# Learned estimates of DFT results for materials that may not exist (not simulated directly)

hexagonal Al3 Pd2 Yb1 (P6/mmm, hexagonal) by ML-r2SCAN => predicted band-gap energy 0.00 eV
triclinic Pb8 Rh1 Sn7 Te16 (P1, triclinic) by ML-r2SCAN => orientation-averaged linear expansion coefficient α(300 K) 17.4 10⁻⁶/K
Ba2In3BiWO11 (P-31c), O vacancy by ML-r²SCAN with HSE06 band edges (remark: further charges may be stable) => E(+/0) - E_VBM 2.36 eV
Au2GaBO4 (I-4) by ML-r2SCAN => elastic shear modulus 32.1 GPa